formula	symmetry	system	theory	remark	result
SnZr11O24	P1	-	ML-r²SCAN	-	K_0 199 GPa
O2 Ti1	Pbca, No. 61	iron replacing titanium	ML-r2SCAN with HSE06 band edges	further charges may be stable	(+/0) level relative to the valence band maximum 1.25 eV
NbAs (101) (I4_1md) on top of OsAs2 (101) (Pnnm)	-	-	ML-r2SCAN+rVV10	this method failed a lab check	interface separation energy 2.94 J/m^2
amorphous As38Mg32Ta30 oxide	-	-	ML-r²SCAN	a learned potential made the glass	ΔE_f -2.58 eV/atom
Al4 Cr1 Fe1 In2 S12	Pmmm, No. 47	-	ML-r²SCAN	without LO-TO splitting	highest Γ-point phonon frequency 437 cm-1
NiAl(110) on V2C(110) (ζ-Fe2N structure)	-	-	ML-r2SCAN+rVV10	this method failed a lab check	work of interfacial separation per unit area 3.55 J/m^2
As1 Co1	P6_3/mmc, No. 194	-	ML-HSE	-	estimated electronic band gap 0.00 eV
Ca1 La1 N2 Sb2	P4/mmm, No. 123	-	ML-HSE	-	estimated electronic band gap 0.00 eV
Ba2 Ga7 Mg12	P-6, No. 174	-	ML-r²SCAN	-	free-carrier plasma frequency 3.21 eV
Al2 Ca1 N4 Sn1	Pc, No. 7	-	ML-HSE06 with spin-orbit coupling where it matters, averaged at 300 K, over all directions	-	average hole effective mass (HSE06) 2.32 mₑ
Rh1 Si1 Ta2	Cmcm, No. 63	neutral rhodium vacancy, Rh-rich	ML-r²SCAN	-	ΔE_f 2.86 eV
Ag1 Sc1 Te6 Zr2	P312, No. 149	-	ML-r²SCAN	-	r2SCAN electronic dielectric constant 15.1
amorphous Ta29Zr28Y26Si17 oxide	-	-	ML-r2SCAN+rVV10	a learned potential made the glass	energy of formation -3.41 eV/atom
Ru (10-10)–single-layer ZrNCl interface	-	-	ML-r2SCAN+rVV10 with HSE06 band edges	this method failed a lab check	electron Schottky barrier 0.09 eV
orthorhombic Ru2Ge3	-	-	ML-r²SCAN	-	static dielectric constant ε_0 77
Pnma TcP3(100) on P42/mnm MoO2(100)	-	-	ML-r2SCAN+rVV10	this method failed a lab check	interface separation energy 1.45 J/m^2
O32 Pd1 Sn7 Ti8	C2, No. 5	(110) facet	ML-r²SCAN	-	specific surface energy 1.26 J/m^2
Mn1 Rb1 S3 U1	Cmcm, No. 63	-	ML-r2SCAN+rVV10	-	formation enthalpy -1.54 eV/atom
Mn5Al2Ge	I4/mmm	-	ML-r²SCAN	-	K_0 95 GPa
CaAl2 deposited on β-Ga2O3 (010)	-	-	ML-r²SCAN	-	interfacial energy per unit area (γ_int) -1.84 J/m^2
Mg3Cu4Re	R3	-	ML-r²SCAN	-	shear modulus 41.0 GPa
Ba2 Bi1 O6 Ta1	Fm-3m, No. 225	(110) facet, from the bulk band edges	ML-HSE	-	VBM depth below vacuum 5.51 eV
interface of β-Al0.75In0.25GaO3 with β-Al0.5Ga1.5O3, (−201) orientation, at the in-plane lattice constant of β-Al1.5Ga0.5O3	-	-	an ML model of a dielectric-dependent hybrid+SOC	this method failed a lab check	VBO (β-Al0.75In0.25GaO3 − β-Al0.5Ga1.5O3) 0.15 eV
Ca in an hcp Co matrix (T = 900 K)	-	-	ML-r²SCAN	-	GB segregation free energy -1.33 eV